Rough figures, taken from calculations and perturbed at random.

The approximate r²SCAN result for the vacancy–solute binding energy (positive values indicate attraction) of Vac_Au-mediated Pt_Au diffusion in Au is about 0.04 eV.
For the B-decorated Σ3(111) GB in Cu (interstitial position 1), approximate r2SCAN (Ansatz, relaxing) gives the segregation energy per defect as -0.24 eV.
Using approximate HSE, we find that the highest transition state energy for dopant hopping for Vac_Te-mediated Cl_Te diffusion in CdTe (3+ charge state) (remark: The guest and the vacancy have formal charges of one sign, so they may repel, and be kept together only by the definition; The lowest form's or the saddle's largest moves, in the smaller cell and then in HSE06, add up to over 0.8 Å, so HSE06's value is less sure) is 0.43 eV.
The partition energy in Al0.25Ga0.75As relative to GaAs for Bi in place of As at the interface of Al0.25Ga0.75As on GaAs(001) (1.56×10¹⁴ per cm²), according to approximate r²SCAN, is 0.05 eV.
This section concerns a F dopant on an O site complexed with an O vacancy defect in alpha-quartz O2Si (remark: F_O–v_O(+3) may not be converged), whose ε(3+/+) − Ev in approximate PBE0 is about 2.51 eV.
The approximate r2SCAN+rVV10 with HSE06 band edges functional places the conduction band discontinuity ΔEc (positive if higher in LaOBr) for LaOBr/GaS bilayer at about 1.04 eV.
When B_i diffusion in bulk 2H-Se2W (1+ charge state) is treated with approximate r²SCAN, the 3D migration energy Em (upper bound) is 1.8 eV.
Applied to Fe substituting for Ga or In at the In0.5Ga0.5As/InP(001) interface (2D concentration of 1.43×10¹⁴ atoms per cm²), approximate r²SCAN gives the shift in band alignment of In0.5Ga0.5As with respect to InP as -0.01 eV.
The valence band discontinuity ΔEv (positive if higher in Ca3Ti2O7) that approximate r2SCAN+rVV10 with HSE06 band edges assigns to Ruddlesden-Popper Ca3Ti2O7 (100) on top of cubic ZnSe (100) is -1.8 eV.
If approximate r²SCAN is used for a F dopant on an O site complexed with a N dopant on an O site in hafnon (HfO4Si), the resulting ΔE relative to the closest pair (lowest found, q = 0, d = 3.36 Å) is about 0.52 eV.
Q: What is the approximate r²SCAN metastable ε(0/−) − Ev for an Y dopant on a Hf site complexed with an Y dopant on a Hf site in ferroelectric orthorhombic HfO2? A: about 0.00 eV.
The entry for an Y dopant on a Ge site complexed with an Y dopant on a Ge site in quartz-type GeO2 (remark: Y_Ge–Y_Ge(-2) has rearranged away from the named sites) records the approximate HSE metastable Ec − ε(−/2−) as about 2.88 eV.
